Estimated by a model fitted to DFT

surrogate HSE06 gives B on Ga's site next to Hf on Ga's site in wurtzite GaN a binding energy for all-neutral constituents of 0.16 eV. surrogate HSE06 gives a vacant O site beside substitutional W on the Hf sublattice in HfO2 (space group Pca21) a binding energy associated with W_Hf(-1) + v_O(0) → W_Hf–v_O(-1) of 1.11 eV. estimated HSE06 gives an extra Mn atom between lattice sites paired with one W atom in place of a host Si atom at nearest-neighbour distance in 4H-SiC a complex binding energy, W_Si(-1) + Mn_i(0) → W_Si–Mn_i(-1) of 1.55 eV.